Machine-learning estimates, not calculations

HfZrO<sub>4</sub> (Pc, No. 7), Ti<sub>Hf</sub>–Ge<sub>Zr</sub> pair, ordered alloy structure by ML-predicted HSE06 (remark: shallow levels aren't counted) → (−/3−) level relative to the valence band maximum 4.28 eV
theta-Al<sub>2</sub>O<sub>3</sub> (C2/m, No. 12), Ti<sub>Al</sub>–Sn<sub>Al</sub> pair by surrogate HSE06 (remark: shallow levels aren't counted) → (+/0) level relative to the valence band maximum 4.94 eV
bixbyite In<sub>2</sub>O<sub>3</sub> (Ia-3, No. 206), Te<sub>O</sub>–N<sub>O</sub> pair by ML-HSE06 (remark: shallow levels aren't counted) → (3+/2+) level relative to the valence band maximum 1.07 eV
GaAs, Mn<sub>i</sub>–Sn<sub>Ga</sub> pair by ML-HSE06 (remark: shallow levels aren't counted) → (2+/+) level relative to the valence band maximum 0.55 eV
rutile TiO<sub>2</sub>, Na<sub>Ti</sub>–Ga<sub>Ti</sub> pair by ML-estimated HSE06 (remark: shallow levels aren't counted) → (−/2−) level relative to the valence band maximum 0.52 eV
zircon-type HfSiO<sub>4</sub>, S<sub>O</sub>–K<sub>Si</sub> pair by estimated HSE06 (remark: shallow levels aren't counted) → (−/3−) level relative to the valence band maximum 3.78 eV
β-Si<sub>3</sub>N<sub>4</sub>, v<sub>Si</sub>–B<sub>Si</sub> pair by ML-estimated HSE06 (remark: shallow levels aren't counted) → (−/2−) level relative to the valence band maximum 1.78 eV
2H-WSe<sub>2</sub>, Sc<sub>W</sub>–Mo<sub>W</sub> pair by ML-estimated HSE06 (remark: shallow levels aren't counted) → (0/−) level relative to the valence band maximum 0.3 eV